Estimates, from a fitted model

ML-estimated formation enthalpy [eV atom⁻¹]
SiAl2Br2O4 -2.81
ZnHg3(TeF2)2 -1.33
TeH6 0.27
NdY6Zr3CuSi -0.32
Be2ZnO3 -2.68
Pr2SO6 -3.01
Cu0.94Fe0.06O -0.83
CaMnSeO5 -1.98
GeO (germanous oxide) -1.41
OsBr2 -0.28
Rb2CuO2 -1.23
ordered In0.625Al0.375 0.01
Y5Au24 -0.43
Zr2PdS4 [Fdd2, no. 43] -1.52
CsAuCl4 (caesium tetrachloroaurate) -1.09
Ce0.75Dy0.25MgNi4 -0.37
Pt4S -0.03
BaAl12O19 -3.48
Hg3W3SO12 -1.61
Ni(AlH4)2 -0.02
CsPt2S3 -0.72
Zr0.96Hf0.04Br2.87 -1.63
Co3S2 -0.41
F2Nb -2.57